A fitted model's guesses for possibly hypothetical materials (not first-principles results):

1. RbSeS$_{2}$ (P1, #1): ML-r2SCAN+rVV10 m$_{e}$* 0.9 mₑ
2. CuAs$_{2}$O$_{7}$ (P-1, #2): ML-r2SCAN+U m$_{e}$* 8 mₑ
3. Ag$_{8}$Cu$_{8}$Al$_{15}$SbS$_{32}$ (P-4, #81): ML-HSE06 with spin-orbit coupling where it matters, over all directions m$_{e}$* 0.6 mₑ
4. Y3O3(BO3) (Cmc21): ML-r2SCAN m$_{e}$* 1.3 mₑ
5. K$_{2}$ZrO$_{2}$(O$_{2}$) (Cmcm, #63): ML-r2SCAN m$_{e}$* 1.7 mₑ
6. C$_{24}$H$_{38}$N$_{4}$NiO$_{4}$P$_{2}$S$_{4}$ (P-1, #2): ML-r2SCAN+rVV10 m$_{e}$* 15 mₑ
7. MgP$_{2}$O$_{6}$ (magnesium metaphosphate) (P2$_{1}$, #4): ML-r2SCAN+rVV10 m$_{e}$* 0.5 mₑ
8. W$_{14}$F$_{18}$As$_{4}$ (P-1, #2): ML-r2SCAN+rVV10 m$_{e}$* 2.7 mₑ
9. Tl$_{6}$PoO$_{6}$ (R-3, #148): ML-r2SCAN m$_{e}$* 0.7 mₑ
10. NiTeO2 (P1): ML-r2SCAN+U m$_{e}$* 2.2 mₑ
11. YSF (P-6m2): ML-r2SCAN m$_{e}$* 0.4 mₑ
12. ordered K$_{1.5}$Na$_{1.5}$BO$_{3}$ (R-3c, #167): ML-r2SCAN m$_{e}$* 0.5 mₑ